Hf3O4NF [Amm2] was studied in ML-r2SCAN, where its volumetric mass density equals 10 g cm⁻³.